Calculated results with some random noise added

diamond-cubic Si in Fd3̄m, Zn interstitial migration, neutral
functional: approximate r²SCAN
three-dimensional migration energy: 0.97 eV

hexagonal La₂O₃, v_O-v_O associate
functional: approximate HSE
remark: v_O–v_O(+4) may not be converged
binding energy Eb for Fermi level at the host's own trapped hole's level (> 0 is attractive): -0.69 eV

ferroelectric orthorhombic HfO₂, Hᵢ-Y_Hf associate
functional: approximate HSE
donor ionization energy (+/0): 5.61 eV

4H-SiC in P6₃mc, v_C-As_Si associate
functional: approximate HSE
binding energy Eb for EF at midgap (> 0 is attractive): 1.37 eV

quartz (SiO₂) in P3₂21, N_O-Al_Si associate
functional: approximate HSE
E(−/2−) - E_VBM: 5.6 eV

wurtzite GaN in P63mc, Sc on Ga's site next to interstitial H
functional: approximate HSE
binding energy Eb for Sc_Ga× + Hᵢ• ⇌ (Sc_Ga–Hᵢ)• (> 0 is attractive): 0.67 eV